Predictions of a model fitted to DFT for real and hypothetical materials (not first-principles results).

Calculations on Sc and Na on each other's sites in NaScHfSe4 in P21/m (charge: 0) with ML-r2SCAN yield an energy to exchange two nearby atoms of 1.09 eV.

Calculations on a single Pt ↔ Sb site swap in Nd1 Pt1 Sb1 in P6₃mc (charge: 0) with ML-r2SCAN yield an energy to exchange two nearby atoms of 2.96 eV.

Calculations on In and Y on each other's sites in Y6InSe5 in C2/m (charge: 0) with ML-r2SCAN+rVV10 yield an energy to exchange two nearby atoms of 4.21 eV.

With ML-r2SCAN+rVV10, we obtain for Cu and Sr on each other's sites in Sr4Cu3As8Ir6 in P63/m (charge: 0) an energy to exchange two nearby atoms of 2.78 eV.

With ML-r2SCAN, we obtain for Ge and Ba on each other's sites in Ba3Ce2Ge2 in C2/c (charge: 0) an energy to exchange two nearby atoms of 2.70 eV.

Calculations on a single Bi ↔ Cr site swap in Ba1 Bi2 Cr2 in I4/mmm (charge: 0) with ML-r2SCAN yield an energy to exchange two nearby atoms of 2.84 eV.

Calculations on Ag and Al on each other's sites in AgAlO2 in Pna21 (charge: 0) with ML-r2SCAN yield an energy to exchange two nearby atoms of 3.15 eV.

Calculations on a single Ba ↔ Cr site swap in barium chromate(VI) (BaCrO₄) in I4₁/a (charge: 0) with ML-r2SCAN+U yield an energy to exchange two nearby atoms of 7.46 eV.

With ML-r2SCAN, we obtain for a single Cd ↔ Zn site swap in Cd1 O2 S2 Sr2 Zn1 in P3m1 (charge: 0) an energy to exchange two nearby atoms of -0.04 eV.

Calculations on a single V ↔ C site swap in C8 Mn9 V11 in Im3̄m (charge: 0) with ML-r2SCAN yield an energy to exchange two nearby atoms of 4.44 eV.

Calculations on a single Ni ↔ V site swap in Ni1 V1 in Cmmm (charge: 0) with ML-r2SCAN yield an energy to exchange two nearby atoms of 0.96 eV.

Calculations on a single Pd ↔ Ti site swap in Ir1 Pd3 Ti6 Zr2 in I4/mmm (charge: 0) with ML-r2SCAN yield an energy to exchange two nearby atoms of 0.73 eV.

With ML-r2SCAN, we obtain for a single Ba ↔ Pt site swap in Ba1 O10 Pt4 Sr1 in P1̄ (charge: 0) an energy to exchange two nearby atoms of 5.04 eV.

Calculations on a single In ↔ Rh site swap in In5 Pd1 Rh1 in P4/mmm (charge: 0) with ML-r2SCAN yield an energy to exchange two nearby atoms of 2.03 eV.

Calculations on a single Mg ↔ Ni site swap in Mg7 Ni1 S8 in P4/mmm (charge: 0) with ML-r2SCAN+U yield an energy to exchange two nearby atoms of -0.09 eV.

Calculations on a single Ti ↔ Th site swap in Se1 Th1 Ti2 in Cmmm (charge: 0) with ML-r2SCAN yield an energy to exchange two nearby atoms of 2.23 eV.

Calculations on a single Tb ↔ Cd site swap in Cd1 Tb2 Te4 in Fd3̄m (charge: 0) with ML-r2SCAN yield an energy to exchange two nearby atoms of 1.43 eV.

Calculations on In and Mn on each other's sites in MnIn12 in Im-3 (charge: 0) with ML-r2SCAN yield an energy to exchange two nearby atoms of 1.02 eV.

With ML-r2SCAN, we obtain for a single Ge ↔ Ba site swap in Ba3 Ge2 in R3̄ (charge: 0) an energy to exchange two nearby atoms of 3.16 eV.

Calculations on a single Ge ↔ Zn site swap in Ge1 S3 Zn1 in C2/m (charge: 0) with ML-r2SCAN+rVV10 yield an energy to exchange two nearby atoms of 1.39 eV.

Calculations on Pb and Ni on each other's sites in PmNiHPb2O4 in P-1 (charge: 0) with ML-r2SCAN yield an energy to exchange two nearby atoms of 2.20 eV.

With ML-r2SCAN, we obtain for a single Y ↔ Au site swap in Au3 S4 Y1 in I4̄2m (charge: 0) an energy to exchange two nearby atoms of 0.85 eV.

Calculations on a single Pd ↔ Sb site swap in Li6 Pd5 Pt2 Sb2 Sc1 in P4₂/mnm (charge: 0) with ML-r2SCAN yield an energy to exchange two nearby atoms of 1.66 eV.

With ML-r2SCAN, we obtain for a single Ti ↔ Hf site swap in Hf1 In1 Ti6 in Amm2 (charge: 0) an energy to exchange two nearby atoms of 0.04 eV.

Calculations on a single Ga ↔ Cu site swap in Cu1 Ga1 in C2/m (charge: 0) with ML-r2SCAN yield an energy to exchange two nearby atoms of 0.66 eV.

Calculations on a single Ge ↔ Ir site swap in Ge4 Ir4 La3 in Immm (charge: 0) with ML-r2SCAN yield an energy to exchange two nearby atoms of 1.02 eV.

Calculations on a single Pd ↔ Ni site swap in Ni1 Pd1 Y3 in R3 (charge: 0) with ML-r2SCAN yield an energy to exchange two nearby atoms of 0.20 eV.

With ML-r2SCAN, we obtain for a single Sc ↔ Sn site swap in Pt12 Sc3 Sn1 in P4/mmm (charge: 0) an energy to exchange two nearby atoms of -0.11 eV.

Calculations on Ni and Te on each other's sites in NiTe in P63/mmc (charge: 0) with ML-r2SCAN yield an energy to exchange two nearby atoms of 4.16 eV.

Calculations on Ni and Mn on each other's sites in MnNi2 in I4/mmm (charge: 0) with ML-r2SCAN yield an energy to exchange two nearby atoms of 0.29 eV.

With ML-r2SCAN, we obtain for a single Mo ↔ Au site swap in Au1 Mo1 Zr2 in Pnnm (charge: 0) an energy to exchange two nearby atoms of 0.90 eV.

Calculations on a single Se ↔ Ta site swap in S4 Se1 Ta1 Y4 in P4̄m2 (charge: 0) with ML-r2SCAN+rVV10 yield an energy to exchange two nearby atoms of 3.45 eV.